| Crystal | Space group | System | Method | Remark | (0/+1) level relative to the valence band maximum [eV] |
|---|---|---|---|---|---|
| BeC₄As₂H₄Cl₂ | No. 12 | H monovacancy | ML-DFT-HSE06 | further charges may be stable | 1.02 |